{"formula": "thallium iodide (010) [Cmcm]/zinc sulfide (10-10) [P6_3mc] stack", "xc": "ML-r2SCAN+rVV10", "dipole-induced potential shift at the interface [eV]": -1.08}
{"formula": "P63mc BeO(10-10) on F-43m AlAs(100)", "xc": "ML-r2SCAN+rVV10", "dipole-induced potential shift at the interface [eV]": -1.39}
{"formula": "chromium tetraboride (101) [Pnnm]/barium stannate (100) [Pm-3m] stack", "xc": "ML-r2SCAN+rVV10", "dipole-induced potential shift at the interface [eV]": 1.37}
{"formula": "strontium telluride (100) [Fm-3m]/lithium niobite (0001) [P6_3/mmc] stack", "xc": "ML-r2SCAN+rVV10", "dipole-induced potential shift at the interface [eV]": 1.15}
{"formula": "Bi2Te2S(0001) [R-3m]/lead selenide (111) [Fm-3m] stack", "xc": "ML-r2SCAN+rVV10", "dipole-induced potential shift at the interface [eV]": 0.21}
{"formula": "tungsten carbide (10-10) [P-6m2]/aluminum fluoride (10-11) [R-3c] stack", "xc": "ML-r2SCAN+rVV10", "dipole-induced potential shift at the interface [eV]": -1.89}
{"formula": "rubidium iodate (11-20) [R3m]/cadmium fluoride (110) [Fm-3m] stack", "xc": "ML-r2SCAN+rVV10", "dipole-induced potential shift at the interface [eV]": -0.07}
{"formula": "MgO2H2(0001) [P-3m1]/barium metasilicate (001) [P2_12_12_1] stack", "xc": "ML-r2SCAN+rVV10", "dipole-induced potential shift at the interface [eV]": -0.87}
{"formula": "P-3m1 SrZn2P2(10-11) on C2/m In2Si2O7(110)", "xc": "ML-r2SCAN+rVV10", "dipole-induced potential shift at the interface [eV]": -0.84}
{"formula": "lithium chloride (100) [Fm-3m]/samarium oxysulfide (01-11) [P-3m1] stack", "xc": "ML-r2SCAN+rVV10", "dipole-induced potential shift at the interface [eV]": 0.07}
{"formula": "Pm-3m VIr3(110) on Cmc21 Si2N2O(110)", "xc": "ML-r2SCAN+rVV10", "dipole-induced potential shift at the interface [eV]": -0.55}
{"formula": "AgScO2(0001) [R-3m]/aluminum carbide (0001) [R-3m] stack", "xc": "ML-r2SCAN+rVV10", "dipole-induced potential shift at the interface [eV]": -0.20}